Predictions of a model fitted to DFT for known or invented materials (not first-principles results):

Formula; Space group; System; Theory; Remark; Result
Al2GeS; No. 122; (112) face; ML-r2SCAN; -; surface energy 0.81 J/m2
WNi5Cu2; I4/mmm; -; ML-r2SCAN; -; formation energy 0.02 eV/atom
PbHf0.75Sn0.25O3/SrHf0.75Sn0.25O3 on SrHf0.25Ti0.75O3(001); -; -; an ML model of a dielectric-dependent hybrid + spin-orbit coupling; this method failed a lab check; hole barrier from the first layer into the second 1.29 eV
Ru3OsCa9C3O20; No. 130; -; ML-r2SCAN; -; estimated band gap 0.37 eV